Machine-learning estimates, not calculations

face-centered cubic Pb(100) covered by rhombohedral Ni3Se2(01-12) by ML-estimated r²SCAN+rVV10 => work of separation W_sep 0.8 J m-2
trigonal La2O3(01-11) covered by trigonal ZrTe2(0001) by ML-estimated r²SCAN+rVV10 (remark: this method failed a lab check: work of separation) => work of separation W_sep 0.5 J m-2